Estimates, from a fitted model

Columns: ML-estimated band gap [electron-volts]; ML-estimated average volume per atom [Å³ per atom]; ML-estimated enthalpy of formation [eV per atom]; ML-estimated rigidity [GPa]; ML-estimated thermal conductivity [W m⁻¹ K⁻¹]
GaNa3N2 | 1.73, 14.41, -0.33, 34.5, 4.8
AlRbGe2Se6 | 2.37, 28.0, -0.77, 13.0, 0.70
Co0.9Ni0.1O2 | 0.94, 10.78, -1.0, 39.1, 12
BeZn0.9Sn0.1Si2As4 (I-4) | 1.73, 20.2, -0.25, 51, 17
Ba3Sc1.95Er0.05O6 (I4/mmm) | 4.10, 16.85, -3.4, 46.7, 2.0
Hf2Te3MoO13 | 3.36, 14.22, -2.1, 35.1, 1.3
Ga2Tl2TeS3 | 2.04, 25.9, -0.62, 15.6, 0.62
TlBaAsSe3 | 1.69, 30.6, -0.9, 11.5, 0.49
Pb4Rb3Cl11 | 3.95, 29.7, -1.6, 8.9, 0.44
BaCd0.94Hg0.06S2 | 2.68, 26.6, -1.6, 23.1, 1.0
Sn0.03Te0.08Pb0.92Se0.97 | 0.20, 29.0, -0.48, 24.9, 1.1
Pt0.2Pr0.8Br2.9 | 2.34, 31.1, -1.9, 10.6, 0.46
SnS0.2Se0.8 | 0.90, 26.2, -0.47, 19.7, 1.1
Yb3Se4B4 | 1.20, 17.36, -1.2, 47.0, 4.9
Ag2CdSe4Sn | 1.05, 27.4, -0.38, 13.1, 0.8
Si2Sb2Te4S | 0.78, 28.7, -0.25, 15.9, 0.59